Neural-network predictions for materials that may not exist:

Calculations on a-S0.74Ge0.15Ga0.11 with an ML model of a learned potential yield a volumetric mass density of 2.48 g/cm^3.

With an ML model of a learned potential, we obtain for amorphous Sb95Al5 oxide a volumetric mass density of 4.34 g/cm^3.

Calculations on a-S0.39Te0.31Si0.19As0.11 with an ML model of a learned potential yield a volumetric mass density of 3.33 g/cm^3.

Calculations on lanthanum yttrium silicon tantalum oxide glass (La0.44Y0.42Si0.09Ta0.05O1.595) with an ML model of a learned potential yield a volumetric mass density of 5.53 g/cm^3.

With an ML model of a learned potential, we obtain for amorphous silicon aluminum strontium oxynitride (Si0.44Al0.39Sr0.17O0.817N0.545) a volumetric mass density of 3.18 g/cm^3.

Calculations on a-Al0.68Ge0.29Sc0.03O1.65 with an ML model of a learned potential yield a volumetric mass density of 3.28 g/cm^3.

Calculations on amorphous As25Sb18Se57 with an ML model of a learned potential yield a volumetric mass density of 4.66 g/cm^3.

Calculations on amorphous La38Y34As28 oxide with an ML model of a learned potential yield a volumetric mass density of 5.24 g/cm^3.

With an ML model of a learned potential, we obtain for a-Si0.47La0.47Ti0.06O1.77 a volumetric mass density of 4.47 g/cm^3.

With an ML model of a learned potential, we obtain for amorphous silicon titanium oxynitride (Si0.84Ti0.16O1.24N0.507) a volumetric mass density of 2.66 g/cm^3.

Calculations on amorphous Ta oxynitride with 5% N with an ML model of a learned potential yield a volumetric mass density of 6.09 g/cm^3.

With an ML model of a learned potential, we obtain for amorphous Si53Sr47 oxynitride with 29% N a volumetric mass density of 3.66 g/cm^3.

Calculations on amorphous aluminum silicon oxynitride (Al0.6Si0.4O0.978N0.482) with an ML model of a learned potential yield a volumetric mass density of 2.84 g/cm^3.

With an ML model of a learned potential, we obtain for amorphous silicon aluminum oxynitride (Si0.64Al0.36O0.929N0.594) a volumetric mass density of 2.76 g/cm^3.

Calculations on amorphous Al52Se48 oxynitride with 36% N with an ML model of a learned potential yield a volumetric mass density of 3.67 g/cm^3.

Calculations on a-Si0.76Ta0.24Ox with an ML model of a learned potential yield a volumetric mass density of 3.36 g/cm^3.

Calculations on Si21.3Al11.2Y7.6O37.7N22.1 glass with an ML model of a learned potential yield a volumetric mass density of 3.34 g/cm^3.

With an ML model of a learned potential, we obtain for a-Si0.65Al0.13La0.12Y0.1O1.82 a volumetric mass density of 3.09 g/cm^3.

Calculations on amorphous Ti45Si34Al21 oxide with an ML model of a learned potential yield a volumetric mass density of 3.08 g/cm^3.

Calculations on a-Se0.45Ga0.4Si0.15 with an ML model of a learned potential yield a volumetric mass density of 4.32 g/cm^3.

Calculations on a-Si0.81Al0.15La0.04Ox with an ML model of a learned potential yield a volumetric mass density of 2.40 g/cm^3.

With an ML model of a learned potential, we obtain for a-Al0.58Sr0.27Si0.15O1.44 a volumetric mass density of 3.25 g/cm^3.

Calculations on amorphous Si59Mg26Sc15 oxynitride with 5% N with an ML model of a learned potential yield a volumetric mass density of 2.68 g/cm^3.

With an ML model of a learned potential, we obtain for amorphous Ga16Sb4Te33Se47 a volumetric mass density of 5.05 g/cm^3.